These calculated values have been blurred a little, so none is exact

With approximate r²SCAN, we obtain for K migration by the interstitial mechanism in BAs (F-43m) (zinc-blende, charge +1) a 3D migration barrier of 0.96 eV.

Calculations on Ga migration by the interstitial mechanism in SiC (F-43m) (3C, charge +3) with approximate r²SCAN yield a 3D migration barrier of 3 eV.